Machine-learning estimates, not calculations

estimated r2SCAN+rVV10 gives Pm-3m LaZn(110) on P42/mnm MgH2(101) (remark: this method failed a lab check: work of separation) a work of separation of 1.08 J/m².